# Properties predicted by machine learning (not calculations)

[ML-r2SCAN] Ta2Ti4InSn5 [I4/mmm]: interband ε2 at 0.75 eV = 42